{"formula": "MgAg3Au4", "sg": "I4/mmm, no. 139", "xc": "ML-DFT-r2SCAN", "ħω_p [eV]": 7.7}
{"formula": "(013) Cu2Bi3I2 surface", "sg": "Pm, no. 6", "xc": "ML-r²SCAN+rVV10", "surface energy [J/m2]": 0.3}
{"formula": "chalcopyrite CuAlTe2 (110) on top of B2 VTc (110)", "xc": "ML-r²SCAN+rVV10", "remark": "this method failed a lab check", "ideal work of separation [J/m2]": 2.4}
{"formula": "glassy Si50B31Al19 (ρ = 1.983 g/cm³)", "xc": "ML-r²SCAN+rVV10", "remark": "a learned potential made the glass", "energy of formation [eV per atom]": 0.3}
{"formula": "Fr6Rb4Sb4PAu3", "sg": "R-3m", "xc": "ML-DFT-HSE06", "estimated VBM–CBM gap [eV]": 1.4}
{"formula": "CdSnO3", "sg": "R-3, no. 148", "xc": "ML-DFT-r2SCAN", "remark": "without LO-TO splitting", "highest phonon wavenumber at q = 0 (without LO–TO splitting) [1/cm]": 623}
{"formula": "amorphous Sn47Al36In17 oxide", "xc": "ML-r²SCAN+rVV10", "remark": "a learned potential made the glass", "modulus of elasticity [GPa]": 138}
{"formula": "AgNbHfO5", "sg": "C2/c, no. 15", "xc": "ML-DFT-HSE06", "estimated VBM–CBM gap [eV]": 3.7}
{"formula": "Bi9Pd6O5F41", "sg": "P212121, no. 19", "xc": "ML-DFT-HSE06", "estimated VBM–CBM gap [eV]": 3.0}
{"formula": "(11-20) In2Al3BiAs4 surface", "sg": "R3m, no. 160", "xc": "ML-r²SCAN+rVV10", "valence band maximum below the vacuum level [eV]": 5.0}
{"formula": "Ba3Si4H2", "sg": "C2/c, no. 15", "xc": "ML-DFT-HSE06", "electronic contribution to the dielectric constant": 8}
{"formula": "Zn4Rh5Ni2", "sg": "C2/m, no. 12", "xc": "ML-DFT-r2SCAN", "estimated VBM–CBM gap [eV]": 0.0}